Machine-learning estimates for possibly hypothetical materials (not simulated directly)

formula; space group; functional; RI at 589 nm (polarization ⊥ c)
SrLaNTe; R3m; ML-r2SCAN+rVV10 shifted to the HSE06 gap; 2.99
Ti3V2Zn3Bi6Mo2O24; R3; ML-r2SCAN+U shifted to the HSE06 gap; 2.70
Na6Ti2Si3GeO15; P4/nmm; ML-r2SCAN shifted to the HSE06 gap; 1.69
KYIn2Br6; R3; ML-r2SCAN+rVV10 shifted to the HSE06 gap; 2.03
BaFeO2; P3_121; ML-r2SCAN+U shifted to the HSE06 gap; 2.15
K3VO3Se; R3c; ML-r2SCAN+rVV10 shifted to the HSE06 gap; 1.89
Rb3Ta2NI10; I4/mmm; ML-r2SCAN+rVV10 shifted to the HSE06 gap; 2.79
Li2MnSiTe4; I-42m; ML-r2SCAN+rVV10 shifted to the HSE06 gap; 2.78
F3N; P6/mmm; ML-r2SCAN shifted to the HSE06 gap; 1.38
Ce3CdYS7; R3; ML-r2SCAN shifted to the HSE06 gap; 2.37
Na2VPN4; I-4; ML-r2SCAN shifted to the HSE06 gap; 2.52
KBaSb; P6_3/mmc; ML-r2SCAN+rVV10 shifted to the HSE06 gap; 3.69
Al4C2OS; I-4; ML-r2SCAN shifted to the HSE06 gap; 2.44
SnMg(CO3)2; R-3; ML-r2SCAN shifted to the HSE06 gap+SOC; 1.99
Zn2AsAt; I-42d; ML-r2SCAN+rVV10 shifted to the HSE06 gap; 3.13
K3La3PuO8; R-3m; ML-r2SCAN shifted to the HSE06 gap; 1.86
K2Cr2HAsO10; P3_221; ML-r2SCAN shifted to the HSE06 gap; 1.86
Rb3YSb2O6; P-31m; ML-r2SCAN shifted to the HSE06 gap; 1.96
KCuHgF6; P312; ML-r2SCAN shifted to the HSE06 gap; 1.67
Ba5Sm8Mg4O21; I4/m; ML-r2SCAN+U shifted to the HSE06 gap; 2.00
RaSbPtO6; P312; ML-r2SCAN shifted to the HSE06 gap; 1.87
Sr3TiO5; P4/ncc; ML-r2SCAN shifted to the HSE06 gap; 1.89
Na2Pr2Zr3O10; I4/mmm; ML-r2SCAN shifted to the HSE06 gap; 1.94
Cs2CaBr4; I4/mmm; ML-r2SCAN+rVV10 shifted to the HSE06 gap; 1.71